Learned estimates of DFT results for possibly hypothetical materials (not simulated directly):

- Pb2PtSi2O7 in P-421m, no. 113: ML-r²SCAN optical permittivity ε_opt 4.2
- Sr10Mg5Te9Se6 in P1: ML-r2SCAN and r2SCAN+rVV10 optical permittivity ε_opt 5.3
- ZnSc3YGa4TiO15 in P21, no. 4: ML-r²SCAN optical permittivity ε_opt 4.3
- KRbGe3Te2Se3 in Aea2: ML-r²SCAN high-frequency dielectric constant ε∞ (r2SCAN) 5.9
- Sr3Mn4Be3Zn8Te6O12 in I-4, no. 82: ML-r²SCAN optical permittivity ε_opt 5.6
- CaMgP2O7 (calcium magnesium pyrophosphate) in P-1, no. 2: ML-HSE06 optical permittivity ε_opt 2.6
- Nd(SeO4)2·4H2O in Fddd: ML-r2SCAN and r2SCAN+rVV10 optical permittivity ε_opt 2.8
- Sc2UPb2SO13 in P-1: ML-r2SCAN+U and HSE06 optical permittivity ε_opt 4.2
- AgSn6Nb3O20 in C2: ML-HSE06 optical permittivity ε_opt 4.3
- Cs2CrO4 (cesium chromate) in Pnma, no. 62: ML-r²SCAN high-frequency dielectric constant ε∞ (r2SCAN) 2.8
- Cs2Rb3VPdF11 in Pm, no. 6: ML-HSE06 optical permittivity ε_opt 2.2
- Al2Ge2O7 in P-1, no. 2: ML-HSE06 optical permittivity ε_opt 3.2
- 1:2 ordered perovskite Ca3MgNb2O9: ML-r²SCAN optical permittivity ε_opt 4.3
- K2Al2H2O3 in C2/m, no. 12: ML-r²SCAN high-frequency dielectric constant ε∞ (r2SCAN) 2.5
- La2HfO4 in Pnma, no. 62: ML-r²SCAN high-frequency dielectric constant ε∞ (r2SCAN) 9
- Ba2Bi2O5 in Pbam, no. 55: ML-r²SCAN optical permittivity ε_opt 5.1
- CeO2 (ceria) in I41/amd, no. 141: ML-r²SCAN high-frequency dielectric constant ε∞ (r2SCAN) 6.3
- SrTaO2N (strontium tantalum oxynitride) in Pmn21, no. 31: ML-r2SCAN and HSE06 optical permittivity ε_opt 5.6
- K3AuO2 in P42/mnm, no. 136: ML-r²SCAN optical permittivity ε_opt 3.1
- C6H6MnO6S in Pnma, no. 62: ML-r²SCAN high-frequency dielectric constant ε∞ (r2SCAN) 2.9
- BaLa2Te4 in C2/m: ML-HSE06 optical permittivity ε_opt 6.5
- Gd2Be3W2O12 in I41/acd, no. 142: ML-HSE06 optical permittivity ε_opt 4.1
- MgCN2 (magnesium cyanamide) in R-3m, no. 166: ML-r²SCAN optical permittivity ε_opt 3.2
- Pb2As2O7 (lead pyroarsenate) in C2, no. 5: ML-r²SCAN high-frequency dielectric constant ε∞ (r2SCAN) 4.1
- ScAl2ZnBi3O10 in P2/m, no. 10: ML-HSE06 optical permittivity ε_opt 4.8
- Sr2Ge5Sn3O18 in P-6, no. 174: ML-HSE06 optical permittivity ε_opt 3.0
- PrScO3 (praseodymium scandate) in P-1, no. 2: ML-r²SCAN high-frequency dielectric constant ε∞ (r2SCAN) 4.3
- RaGa2Br6 in R3: ML-r2SCAN+rVV10 and HSE06 optical permittivity ε_opt 3.4
- BaYO(BO3) in P-6m2, no. 187: ML-HSE06 optical permittivity ε_opt 3.2
- ZrNb2In4Mo2O16 in C2/c, no. 15: ML-HSE06 optical permittivity ε_opt 5.3
- PtMoO5 in P21, no. 4: ML-r²SCAN optical permittivity ε_opt 9
- Al4ZrCN4 in R3m, no. 160: ML-r²SCAN high-frequency dielectric constant ε∞ (r2SCAN) 6.3